{"compound": "Hf2Au–Ge (100) interface", "method": "ML-r2SCAN with HSE06 band edges", "remark": "this method failed a lab check", "electron barrier [eV]": 0.4}
{"compound": "AlSb", "space_group": "F-43m", "system": "Al on Sb's site", "method": "ML-r2SCAN with HSE06 band edges", "remark": "further charges may be stable", "transition level above valence band (+1/0) [eV]": 0.3}